Surrogate-model predictions

Q: What does surrogate r2SCAN give for tellurium hopping via vacancies in SnO2 (P42/mnm) (rutile, on O's site, paired with a vacancy of O, charge +2)?
A: The migration barrier is 2.73 eV.

Task: estimate the ML-estimated HSE06 result for a nearest-neighbor pair of a missing O atom and Cu at a Ge site in quartz-type GeO2.
Answer: pair binding energy (Cu_Ge(-2) + v_O(0) → Cu_Ge–v_O(-2)) 2.13 eV

Task: estimate the estimated HSE06 result for the Na_Al-Zr_Al pair in wurtzite AlN.
Answer: binding energy (positive if they attract) (Na_Al(-1) + Zr_Al(+1) → Na_Al–Zr_Al(0)) 0.81 eV

Q: What does ML-HSE06 give for the N-on-As substitution as a nearest neighbour of interstitial Cu in cubic BAs (F-43m)?
A: The energy released by the reaction N_As(0) + Cu_i(+1) → N_As–Cu_i(+1) is 0.47 eV.

Task: estimate the surrogate HSE06 result for a single Ag atom replacing Si in the first coordination shell of a single F atom replacing O in quartz (SiO2) (P3221).
Answer: E_B (neutral) 6.75 eV

Q: What does ML-HSE06 give for C on the O sublattice with Cu occupying one Hf site as its nearest neighbour in o-HfO2 (Pca21) (remark: shallow levels aren't counted)?
A: The +1/0 thermodynamic level (from VBM) is 3.54 eV.

Q: What does ML-predicted HSE06 give for a nearest-neighbor pair of nitrogen on the arsenic site and beryllium in place of one aluminum atom in zinc-blende AlAs?
A: The binding energy (Fermi level at the valence band's top) is 0.05 eV.

Task: estimate the ML-predicted r2SCAN result for Cu in interstitial configuration [+2] in Hf0.5Zr0.5O2 in hafnia's polar orthorhombic form, with Hf and Zr in alternate (001) planes.
Answer: activation energy for migration 1.68 eV

Task: estimate the ML-predicted HSE06 result for N on As's site next to Re on Ga's site in zinc-blende GaAs (remark: shallow levels aren't counted).
Answer: thermodynamic charge transition level (+1/0) from the valence band 0.47 eV

Task: estimate the estimated r2SCAN result for W migration by the interstitial mechanism in ZnSe (F-43m) (zinc-blende, charge +3).
Answer: migration barrier 1.29 eV

Task: estimate the ML-HSE06 result for strontium migration by the interstitial mechanism in MoS2 (P63/mmc) (bulk 2H, charge +2).
Answer: migration barrier 1.44 eV

Task: estimate the ML-estimated HSE06 result for a nearest-neighbor pair of interstitial Cl and P at a Cd site in zinc-blende CdTe (remark: shallow levels aren't counted).
Answer: +2/0 level below the conduction band minimum 1.14 eV

Task: estimate the ML-estimated HSE06 result for substitutional Ag on the Si site directly beside Ag substituting for Si in silicon (remark: shallow levels aren't counted).
Answer: E_C − ε(+1/0) 1.06 eV

Task: estimate the ML-predicted HSE06 result for one Mg atom in place of a host Si atom immediately neighbouring Li at an interstitial site in zircon, ZrSiO4 (remark: shallow levels aren't counted).
Answer: transition level above valence band (+1/-1) 1.16 eV

Task: estimate the ML-estimated HSE06 result for La on Zr's site next to interstitial Fe in baddeleyite (ZrO2).
Answer: defect-pair binding energy for La_Zr(-1) + Fe_i(0) → La_Zr–Fe_i(-1) 0.29 eV

Q: What does ML-predicted HSE06 give for Br_O bound to a nearest-neighbour O vacancy, q = +1 in La2O3 (P-3m1) (hexagonal)?
A: The migration enthalpy is 2.82 eV.

Q: What does surrogate r2SCAN give for diffusing Ta interstitials in the +2 charge state in bulk 2H-WSe2?
A: The energy barrier for diffusion (excluding formation) is 1.63 eV.

Q: What does surrogate HSE06 give for Sn on the Al sublattice in the first coordination shell of a vacancy left by a missing Al atom in α-Al2O3 (R-3c) (remark: shallow levels aren't counted)?
A: The -2/-4 level relative to the VBM is 6.94 eV.

Task: estimate the ML-estimated HSE06 result for the Na_Zn-Y_Ga complex in InGaZnO4 (P2/m) (an ordered alloy) (remark: shallow levels aren't counted).
Answer: E_C − ε(0/-1) 2.47 eV

Task: estimate the estimated r2SCAN result for migration of interstitial barium in In2O3 (Ia-3) (bixbyite, charge +2).
Answer: migration enthalpy 1.99 eV

Task: estimate the surrogate HSE06 hybrid DFT result for Y incorporated on the C sublattice adjacent to vanadium incorporated on the Si sublattice in 4H-SiC (remark: shallow levels aren't counted).
Answer: transition level ε(+/2+) measured from the VBM 0.83 eV

Q: What does surrogate HSE06 give for the Be_Ga-Si_Ga pair in cubic GaP?
A: The binding energy with the Fermi level at mid-gap is 0.34 eV.

Q: What does ML-predicted HSE06 give for the Fe_Sn-In_Sn pair in romarchite (SnO) (remark: shallow levels aren't counted)?
A: The distance of the 0/-1 level below the conduction band is 0.01 eV.

Q: What does ML-HSE06 give for the Zn-on-Ge substitution adjacent to the Zn-on-Ge substitution in diamond-cubic Ge (remark: shallow levels aren't counted)?
A: The location of ε(-3/-4) above the valence band edge is 0.7 eV.